A fitted model's guesses (not simulated directly).

ML-r2SCAN+rVV10 with HSE06 band edges run on I41/a NbO2(101) on Pm-3m CsPbCl3(110) finished: valence band offset (NbO2 relative to CsPbCl3) = 0.16 eV
ML-r2SCAN+rVV10 run on Sr4Zn3SiC6 [Fmmm] finished: intraband plasma frequency = 2.72 eV
ML-DFT-r2SCAN run on ordered Al0.75In0.125Ga0.125Co [Cmme] finished: ΔEf = -0.34 eV per atom
ML-r2SCAN+rVV10 run on TeSe [I4/mmm], (112) surface finished: surface energy = 0.25 J m⁻²
ML-r2SCAN+rVV10 run on Pb10H14B2Cl4N2O4Pd [P-1] finished: effective hole mass = 3.22 mₑ
ML-r2SCAN+rVV10 run on Ag(111)/Pd2Si(11−21) interface (remark: this method failed a lab check) finished: work of separation (WoS) = 2.33 J m⁻²
ML-DFT-r2SCAN run on WO2 [I4/mmm], O_W–W_O double antisite, charge: 0 finished: energy cost of swapping two nearby atoms = 10.67 eV
an ML model of a dielectric-dependent hybrid + spin-orbit coupling run on β-Al0.25In0.5Ga1.25O3/β-Al0.25Ga1.75O3 on β-Al0.25Ga1.75O3(−201) (remark: this method failed a lab check) finished: conduction band offset (β-Al0.25Ga1.75O3 relative to β-Al0.25In0.5Ga1.25O3) = 0.27 eV
ML-r2SCAN+U+rVV10 run on Li2MgMoCl8 [P-1] finished: effective hole mass = 4.3 mₑ
ML-r2SCAN+rVV10 run on monolayer GaS on ZrN(100) finished: unrelaxed W_sep = 1.45 J m⁻²
ML-DFT-r2SCAN run on amorphous Al60Zr18Ca11Si11 oxide (remark: a learned potential made the glass) finished: εs = 10.6
ML-DFT-r2SCAN run on amorphous S80Si20 oxide (remark: a learned potential made the glass) finished: εs = 5.36
ML-RPBE run on LaYCo6B4 [Pmmm], (103) surface finished: N adsorption energy (RPBE) = -1.26 eV
ML-DFT-r2SCAN run on Si3B4Ru6Se18O6 [P1] finished: estimated band-gap energy = 0.73 eV
ML-HSE06 + spin-orbit coupling run on In0.375Ga0.625As0.0625Sb0.9375/AlGaSb (Al content 12.5%) heterostructure on a (001) InP substrate (remark: this method failed a lab check) finished: valence band offset (In0.375Ga0.625As0.0625Sb0.9375 relative to Al0.125Ga0.875Sb) = 0.15 eV
ML-HSE06 + spin-orbit coupling run on MgSSe (Se content 50%)/SiGe (Ge content 93.75%) heterostructure on a (110) GaSb substrate (remark: this method failed a lab check) finished: valence band offset (MgS0.5Se0.5 relative to Si0.0625Ge0.9375) = -2.31 eV
ML-DD-RSH-CAM run on SnS2 [R-3m], Sb on Sn's site (remark: further charges may be stable) finished: ε(+1/0) − Ev = 1.75 eV
ML-RPBE run on OsGe2 (20-1) surface [C2/m] finished: workfunction = 4.64 eV
ML-DFT-r2SCAN run on LaGaSi [Pmma] finished: estimated band-gap energy = 0.00 eV
ML-r2SCAN+U run on MgCoGaO4 [P4122], at T = 300 K finished: lattice contribution to thermal conductivity in the isotopically pure limit = 42 W m⁻¹ K⁻¹
ML-DFT-r2SCAN run on Sc2Cu3Ag [P4mm] finished: intraband plasma frequency = 4.05 eV
ML-r2SCAN+rVV10 with HSE06 band edges run on KBr(100) with a KBr(100) overlayer, fit 2 finished: valence band offset (film relative to the substrate) = 0.00 eV
an ML model of a dielectric-dependent hybrid + spin-orbit coupling run on CaTiO3/PbTi0.25Ge0.75O3 heterostructure on a (001) PbGeO3 substrate (remark: this method failed a lab check) finished: valence band offset (CaTiO3 relative to PbTi0.25Ge0.75O3) = -0.98 eV
ML-r2SCAN+rVV10 run on amorphous Ni57Zr43 oxynitride with 59% N (remark: a learned potential made the glass) finished: Young's modulus = 132 GPa